amorphous Mg48In36Zn16 oxide | ML-r²SCAN (remark: a learned potential made the glass) | static dielectric constant 12.8